Estimates, from a fitted model

Each compound, then its ML-estimated tensile modulus [GPa]
Ru$_{2}$PbV$_{2}$O$_{11}$ is 89
Fe0.71TaW1.29 is 321
Er$_{2}$MgSi$_{2}$ is 154
AlH$_{2}$ is 38.3
MnNi$_{0.92}$V$_{0.08}$Ge is 160
Ge$_{0.99}$Ga$_{0.01}$Te is 54
La1.9Nd0.1PdO4 is 160
Ho$_{25}$P$_{33}$Pt$_{49}$ is 149
OCu0.25Ni0.75Sn is 110
CuCdInAl3 is 90
Cr$_{5}$Co$_{2}$BiO$_{11}$ is 199
CuBa$_{9}$H$_{6}$O$_{8}$ is 60
Ti$_{0.64}$Zr$_{0.36}$B$_{2}$ is 552
Ru$_{2}$NbTaO$_{8}$ is 242
K$_{2}$FeH$_{5}$C$_{4}$S$_{7}$ is 20.3
Al6Sb is 78